Predictions of a model fitted to DFT for real and hypothetical materials

We ran ML-RPBE on Co4Ni16MnPt19(121) surface (space group I4, tetragonal) and found that its adsorption energy of H by RPBE is -0.39 eV.

When Sc3Mn18Sn19(001) surface (space group Cm, monoclinic) is calculated with ML-RPBE, the adsorption energy of Cl by RPBE is -0.82 eV.

When Fe2NiZn(121) surface (space group I-4, tetragonal) is calculated with an ML model of the study of adsorption in HSE06 (starting from r2SCAN's structures), the adsorption energy of CO by HSE06 is -1.79 eV.

When CdZnGe2P4(100) surface (space group I-4, tetragonal) is calculated with an ML model of the study of adsorption in HSE06 (starting from r2SCAN's structures), the adsorption energy of CO by HSE06 is -0.37 eV.

We ran ML-BEEF-vdW, on RPBE's structures on LaY4S5(100) surface (space group Immm, orthorhombic) and found that its adsorption energy of H by BEEF-vdW is -0.08 eV.

When Hf5MnSb2(001) surface (space group I4/mcm, tetragonal) is calculated with ML-RPBE, the adsorption energy of CO by RPBE is -2.84 eV.

We ran ML-r2SCAN meta-GGA on Zr4Ga(112) surface (space group I4/m, tetragonal) and found that its adsorption energy of H by r2SCAN is -1.29 eV.

When Ag2SnSeS2(11-22) surface (space group P-31m, trigonal) is calculated with ML-RPBE, the adsorption energy of CO by RPBE is -0.22 eV.

We ran ML-RPBE on V2C(100) surface (space group Fd-3m, cubic) and found that its adsorption energy of H by RPBE is -0.94 eV.

When GaIr7(11-22) surface (space group P-6m2, hexagonal) is calculated with ML-r2SCAN meta-GGA, the adsorption energy of Cl by r2SCAN is -1.29 eV.

We ran an ML model of the study of adsorption in HSE06 (starting from r2SCAN+rVV10's structures) on Ca2TiTe2Se2(11-20) surface (space group R-3, rhombohedral) and found that its adsorption energy of S by HSE06 is -0.26 eV.

When the (0001) surface of Mn4Fe8Ga3Si (space group R-3m) is calculated with an ML model of the study of adsorption in HSE06+D4 (starting from r2SCAN's structures), the adsorption energy of OH by HSE06+D4 is -0.91 eV.

When Cu3Zn2Ga(0001) surface (space group P-3m1, trigonal) is calculated with ML-RPBE, the adsorption energy of CO by RPBE is -0.28 eV.

When the (110) surface of Cs2CaMn2Nb2SiO12 (space group I41/acd) is calculated with ML-r2SCAN meta-GGA, the adsorption energy of O by r2SCAN is 1.55 eV.

We ran ML-RPBE on the (001) surface of TiAl2Ni2Rh (space group P4/nmm) and found that its adsorption energy of N by RPBE is -0.94 eV.

When La2Dy3Pt4(10-1) surface (space group P2_1/c, monoclinic) is calculated with ML-r2SCAN meta-GGA, the adsorption energy of O by r2SCAN is -3.05 eV.

We ran ML-RPBE on ErAl3Ge3(11-23) surface (space group R-3, rhombohedral) and found that its adsorption energy of N by RPBE is -0.07 eV.

When ordered Ag3As0.5P0.5(001) surface (space group I-4m2, tetragonal) is calculated with ML-r2SCAN meta-GGA, the adsorption energy of H by r2SCAN is 0.16 eV.

When the (20-1) surface of CuPt2Bi4 (space group C2/m) is calculated with ML-RPBE, the adsorption energy of H by RPBE is 0.29 eV.

When HfNbSe(001) surface (space group P4/nmm, tetragonal) is calculated with ML-RPBE, the adsorption energy of OH by RPBE is 1.26 eV.

When the (10-14) surface of HfTaBi2 (space group R-3m) is calculated with ML-RPBE, the adsorption energy of O by RPBE is -1.15 eV.

We ran ML-RPBE on Sr2TaCrC4(01-114) surface (space group R-3m, rhombohedral) and found that its adsorption energy of H by RPBE is -0.78 eV.

We ran an ML model of the study of adsorption in HSE06 (starting from r2SCAN's structures) on LaYO2(110) surface (space group P4mm, tetragonal) and found that its adsorption energy of H by HSE06 is -0.89 eV.

When the (311) surface of LaPtAu (space group Pmma) is calculated with ML-r2SCAN meta-GGA, the adsorption energy of OH by r2SCAN is -1.59 eV.